Estimates, from a fitted model

Columns: ML-estimated melting point T_m [K]; ML-estimated average volume per atom [Å³]; ML-estimated highest Raman-active frequency [THz]; ML-estimated hardness [HV]
SNi3 (space group Fm-3m) | 1233 11.84 11.6 380
TeBr4 | 451 35.4 6.79 60
GeAu | 680 18.70 6.05 208
Cl6GdRb3 (space group Fm-3m) | 1041 34.6 7.56 63
Cr3.08Pt0.92 | 1913 12.97 8.30 769
K2PrBr5 | 866 32.8 5.31 43.9
HoCd3PCl6 | 861 25.4 10.6 149
InSe2 | 1024 26.1 7.31 150
CrCu(FSe3)2 | 762 21.3 12.8 236
Ni1.6Tm0.001Mo0.399O4 | 1332 10.97 23.6 954
Na2S3 | 624 22.4 14.2 119
Ir3Pd2 | 2083 14.27 6.59 163
SnSb2Cd | 679 33.9 5.71 220
Si6Ni (space group Pm-3m) | 1022 15.92 12.8 847
Pr3SbO7 | 2213 14.40 22.0 892
Cu2MnPSe4 | 994 21.9 12.0 254
Cs8PbO6 | 902 27.6 12.6 139
Cs3As2 (space group C2/c) | 823 41.8 6.56 106
Rb3HgBr5 | 708 37.0 5.28 35.1
CuBiSe6F2 | 714 23.3 11.3 162
GaZn | 417 16.91 6.04 198
IN | 346 27.8 32.1 84
AsPdW | 1498 15.22 7.99 553
Rb2SeBr6 | 875 32.4 6.68 80